Task: estimate the ML-r²SCAN on a learned potential's paths result for Ta migration by the interstitial mechanism in TaNiB in I41/amd (path: the easiest).
Answer: Em 1.16 eV

Task: estimate the ML-r2SCAN result for Sc3GaAl2 in #123.
Answer: bulk modulus K 82 GPa

Task: estimate the ML-r²SCAN+rVV10 result for a-Al27Ti7.3La4.2O61.5 (remark: a learned potential made the glass).
Answer: E-modulus 135 GPa

Task: estimate the ML-r2SCAN result for Sn solute in Cu at 800 K.
Answer: grain boundary segregation free energy -0.60 eV

Q: What does ML-r²SCAN+U+rVV10 and HSE06 give for Rb3MnBr5 in #140?
A: The electronic contribution to the dielectric constant is 2.75.

Task: estimate the ML-r2SCAN result for Hf3ZrNb2Cd2Co3Si4 in #164.
Answer: estimated VBM–CBM gap 0.00 eV

Q: What does ML-r²SCAN and r²SCAN+rVV10 give for YC5ONH5I2 in C2/c?
A: The electronic contribution to the dielectric constant is 3.48.

Q: What does ML-r²SCAN+rVV10 give for UMo2 in #194?
A: The bulk modulus K is 199 GPa.

Task: estimate the ML-r2SCAN result for Rb2GeBr4 in #2.
Answer: CBM effective mass 1.10 m₀

Q: What does ML-r2SCAN give for the Na5Ti2Tl5 (2 0 1) surface in #12?
A: The surface energy per unit area is 0.43 J m⁻².

Task: estimate the ML-r2SCAN result for In3Te in #221.
Answer: formation energy per atom -0.10 eV per atom

Q: What does ML-r²SCAN+rVV10 give for Be3PoTe2 in #44?
A: The CBM effective mass is 0.39 m₀.

Q: What does ML-r2SCAN give for the crystalline Au3Cu–amorphous ZrO2 interface (remark: a learned potential made the glass)?
A: The work of separation with slabs frozen at the interface geometry is 0.56 J m⁻².

Q: What does ML-r²SCAN+rVV10 give for RbNdSe2(0001) (R-3m) on TlErS2(0001) (R-3m) (remark: this method failed a lab check)?
A: The work of separation is 0.71 J m⁻².

Q: What does ML-HSE06+SOC give for the In0.3125Ga0.6875As0.75Sb0.25/In0.125Al0.75Ga0.125As0.625Sb0.375 heterojunction, (110) orientation, at the in-plane lattice constant of InAs (remark: this method failed a lab check)?
A: The Ev(first layer) - Ev(second layer) is 0.25 eV.

Q: What does ML-r2SCAN give for Ca3CuZn3Ge2 in #189?
A: The plasma energy is 3.58 eV.

Q: What does ML-HSE06+SOC give for Al0.5625Ga0.4375As/AlP on Ge(001) (remark: this method failed a lab check)?
A: The Ev(first layer) - Ev(second layer) is 0.58 eV.

Q: What does ML-r2SCAN give for BaSr3Mn3SO13 in #15?
A: The formation energy per atom is -2.44 eV per atom.

Q: What does ML-HSE06+SOC give for the GaSb/Zn0.4375Cd0.5625S0.5625Se0.0625Te0.375 heterojunction, (110) orientation, at the in-plane lattice constant of GaSb (remark: this method failed a lab check)?
A: The Ev(first layer) - Ev(second layer) is 1.12 eV.

Task: estimate the ML-r²SCAN with HSE06 band edges result for the interface between Y5Si3 and Ge(110) (remark: this method failed a lab check).
Answer: n-SBH 0.52 eV

Task: estimate the ML-r²SCAN+rVV10 result for a-Si26.8Al10.4O49.6N13.2 (remark: a learned potential made the glass).
Answer: E-modulus 115 GPa

Task: estimate the ML-r²SCAN+rVV10 with HSE06 band edges result for CdS(0001)A (P63mc) covered by RbSmO2(0001) (R-3m) (remark: 4f levels left out).
Answer: Ev(film) - Ev(substrate) 1.58 eV

Task: estimate the ML-r2SCAN result for Zn2In4TiSiN8 in #1.
Answer: bulk modulus K 159 GPa

Q: What does ML-r²SCAN+U give for Co2Ti3V6PdO24 in #6?
A: The bulk modulus K is 89 GPa.

Task: estimate the ML-r²SCAN and r²SCAN+rVV10 result for Cs4CdTe3 in #53.
Answer: low-frequency dielectric constant 8.0

Task: estimate the ML-r2SCAN result for SrMg4Ge2 in #136.
Answer: bulk modulus K 47.6 GPa

Task: estimate the ML-r2SCAN result for Tl2Te2O7 in #1 (remark: without LO-TO splitting).
Answer: highest optical phonon frequency at Γ 780 cm-1

Q: What does ML-r²SCAN with HSE06 band edges give for the interface between Nb3Os and Si(111) (remark: this method failed a lab check)?
A: The n-SBH is 0.38 eV.

Task: estimate the ML-r²SCAN+rVV10 with HSE06 band edges result for monolayer WSSe (S side down) on VTe2 (remark: this method failed a lab check).
Answer: n-SBH 0.84 eV

Q: What does ML-r2SCAN give for the interface between Ta and BeTe(001)?
A: The interfacial energy σ is 1.05 J m⁻².

Q: What does ML-r²SCAN+rVV10 give for Cmc21 Mg2PN3(100) on Pm-3m ZrIr3(100) (remark: this method failed a lab check)?
A: The work of separation is 2.52 J m⁻².

Q: What does ML-r2SCAN give for Y2ThZn12Ru4 in #107?
A: The shear modulus μ is 46.7 GPa.